Machine-learning estimates, not calculations

surrogate r2SCAN+rVV10 run on I41/amd Zr9S2(001) on P42/mnm MoO2(001) finished: separation work = 4 J/m^2
surrogate r2SCAN+rVV10 run on SrTa₂O₆(001)/ZnSe(110) junction finished: separation work = 0.5 J/m^2